Approximate values from a learned model for real and hypothetical materials:

CaHfSrZr [Amm2, #38] was studied in ML-DFT (r2SCAN), where its ε″(633 nm) equals 17.